Surrogate-model predictions

When hexagonal PbI₂(0001) [4H polytype] on top of trigonal CaMg₂N₂(0001) is calculated with estimated r²SCAN+rVV10, the work of separation is 0.26 J m-2. We ran estimated r²SCAN+rVV10 on R-3m B6P(0001) on I41/amd TiO2(101) and found that its work of separation is 2.53 J m-2. We ran estimated r²SCAN+rVV10 on tetragonal Bi₂O₂Se(103) on top of trigonal Ge₂Sb₂Te₅(0001) and found that its work of separation is 0.37 J m-2. When monoclinic LaTaO₄(001) on top of cubic BaF₂(111) is calculated with estimated r²SCAN+rVV10, the work of separation is 0.9 J m-2. We ran estimated r²SCAN+rVV10 on P63/mmc AuSn(10-10) on I-42m Cu2CdSiTe4(001) (remark: this method failed a lab check: work of separation) and found that its work of separation is 0.65 J m-2. We ran estimated r²SCAN+rVV10 on hexagonal Na₃P(0001) on top of cubic GaSb(111)A and found that its work of separation is 0.79 J m-2. When orthorhombic Mo₂C(101) on top of W(111) [Pm3̄n] is calculated with estimated r²SCAN+rVV10, the work of separation is 6.05 J m-2. When P6322 BaAl2O4(0001) on R-3m Bi2Te3(0001) is calculated with estimated r²SCAN+rVV10, the work of separation is 0.37 J m-2. When hexagonal Co(0001) on top of orthorhombic Cu₃Al(100) is calculated with estimated r²SCAN+rVV10, the work of separation is 3.58 J m-2. We ran estimated r²SCAN+rVV10 on W(110) [Im3̄m] on top of orthorhombic GdGaO₃(100) (remark: this method failed a lab check: work of separation) and found that its work of separation is 2.3 J m-2. We ran estimated r²SCAN+rVV10 on monoclinic ScNbO₄(110) on top of rhombohedral AlF₃(011̄2) and found that its work of separation is 1.05 J m-2. We ran estimated r²SCAN+rVV10 on P63/mmc Ti2GaN(10-10) on Fd-3m Si(110) (remark: this method failed a lab check: work of separation) and found that its work of separation is 1.72 J m-2. When rhombohedral HgIn(101̄4) on top of trigonal Te(101̄0) is calculated with estimated r²SCAN+rVV10 (remark: this method failed a lab check: work of separation), the work of separation is 0.76 J m-2. When tetragonal MoO₂(100) on top of tetragonal ZrSiSe(001) is calculated with estimated r²SCAN+rVV10, the work of separation is 0.29 J m-2. When hexagonal YB₂(101̄1) on top of orthorhombic NiB(110) is calculated with estimated r²SCAN+rVV10, the work of separation is 3.19 J m-2. When the interface between Ce(111) and TiSi(001) (FeB structure) is calculated with estimated r²SCAN+rVV10 (remark: this method has passed no lab check, and failed one on pairs that react), the work of separation is 2.69 J m-2. When tetragonal NbAs(101) on top of cubic CsPbBr₃(110) is calculated with estimated r²SCAN+rVV10 (remark: this method failed a lab check: work of separation), the work of separation is 0.85 J m-2. We ran estimated r²SCAN+rVV10 on cubic NdS(100) on top of tetragonal TiAl(110) and found that its work of separation is 1.92 J m-2. We ran estimated r²SCAN+rVV10 on hexagonal AuSn(101̄1) on top of rhombohedral BaSiF₆(112̄0) (remark: this method failed a lab check: work of separation) and found that its work of separation is 0.32 J m-2. When P63/mmc Hf2S(0001) on I4/m Ta4N5(100) is calculated with estimated r²SCAN+rVV10, the work of separation is 3.81 J m-2. When tetragonal TiAlN₂(110) [rock salt (100)] on top of tetragonal In(110) is calculated with estimated r²SCAN+rVV10, the work of separation is 0.83 J m-2. When hexagonal Ru(0001) on top of tetragonal InGaAs₂(100) [zincblende (110)] is calculated with estimated r²SCAN+rVV10 (remark: this method failed a lab check: work of separation), the work of separation is 2.7 J m-2. When Pm-3m ZrRh3(100) on P6/mmm VB2(10-11) is calculated with estimated r²SCAN+rVV10, the work of separation is 4.35 J m-2. When P6/mmm VB2(10-11) on R-3m Bi2Te2Se(0001) is calculated with estimated r²SCAN+rVV10 (remark: this method failed a lab check: work of separation), the work of separation is 0.51 J m-2.